Properties predicted by machine learning for possibly hypothetical materials (not calculations).

| Crystal | Space group | System | Functional | Remark | Result |
|---|---|---|---|---|---|
| glassy Co-Fe-P-Y (21 at.% Fe, 12 at.% P and 10 at.% Y, balance Co) | - | - | ML-r²SCAN | a learned potential made the glass; the modulus is about 15% above a fully relaxed glass's | Young's modulus 129 GPa |
| Ba2Ti4O9F2 | C2/m, monoclinic | O-on-F antisite defect | ML-r²SCAN with HSE06 band edges | further charges may be stable | charge-state transition level (0/-) referenced to the VBM 1.3 eV |
| NaYHg2Sn4O12 | Imm2 | - | ML-r²SCANh | - | ε(0) 20 |
| GeTaN3 | Cc, monoclinic | - | ML-r²SCAN | - | m_e* 0.8 m_e |
| Mn3Zn3Co10Pt9 (010) surface | P1, triclinic | - | ML-RPBE | - | DFT-RPBE adsorption energy E_ads of C 2.4 eV |
| Ba2AuIn5 | Cmcm, orthorhombic | - | ML-r²SCAN | - | G 20 GPa |
| Li2Tl2GeS4 | C222, orthorhombic | diffusion of interstitial Li, ion charge: 3, path: the easiest | ML-HSE06 on a learned potential's paths | - | activation barrier for hopping 0.3 eV |
| Mg7Zr23AgSe42S4 | P6322, hexagonal | - | ML-r²SCAN | - | plasma frequency ω_p 1.2 eV |
| cadmium orthogermanate (Cd2GeO4) | P21/c, monoclinic | - | ML-r²SCAN, quasi-harmonic to first order | - | r2SCAN-calculated average linear thermal expansivity at T = 300 K 9 ppm/K |
| Cmc21 WP2(010) on P4mm BaTiO3(210) | - | - | ML-r²SCAN+rVV10 | this method failed a lab check | separation work 1.0 J/m² |
| Ga4SiS4 | Pnma, orthorhombic | temperature: 300 | ML-r²SCAN+rVV10 | - | κ_L (avg., isotopically pure, 300 K, r2SCAN-BTE) 10 W/m-K |
| Fm-3m LiCl (100) on Fm-3m KI (100) | - | - | ML-r²SCAN+rVV10 with HSE06 band edges | - | valence-band edge of LiCl above that of KI -1.7 eV |
| C7H12N6 | P-1, triclinic | - | ML-r²SCAN+rVV10 | - | effective mass (holes) 8 m_e |
| Na2MnCr2Ag4F16 | P1, triclinic | - | ML-r²SCAN+U | - | E_f -2.4 eV/atom |
| SrIrSb | Pnma | (010) surface | an ML model of the study of adsorption in HSE06+D4 (starting from r²SCAN's structures) | - | adsorption energy E_ads of OH calculated using HSE06 with the D4 dispersion correction -1.3 eV |
| P63mc CdSe (10-10) on P-3m1 MgBr2 (0001) | - | - | ML-r²SCAN+rVV10 with HSE06 band edges | - | valence-band edge of CdSe above that of MgBr2 1.9 eV |